Calculated results with some random noise added

When Si on Hf's site next to Ti on Hf's site in monoclinic HfO2 (P21/c) is calculated with approximate HSE06 (remark: some electrons of Si_Hf–Ti_Hf(-3) may be the host's own; Si_Hf–Ti_Hf(-4) may not be converged), the transition level above valence band (-3/-4) is 5.09 eV.